Surrogate-model predictions

With ML-estimated r²SCAN+rVV10, we obtain for I4/mmm Rb2HgO2(001) on P4mm PbTiO3(100) a work of separation W_sep of 1.61 J m⁻².

Calculations on a film of Li (111) on CoGa₃ (111) with ML-estimated r²SCAN+rVV10 yield a work of separation W_sep of 1.95 J m⁻².

Calculations on a film of Zr₂Ni (110) on Ag (111) with ML-estimated r²SCAN+rVV10 yield a work of separation W_sep of 2.71 J m⁻².

Calculations on a film of hexagonal NbN (101̄2) on ZrB₂ (101̄1) with ML-estimated r²SCAN+rVV10 yield a work of separation W_sep of 3.82 J m⁻².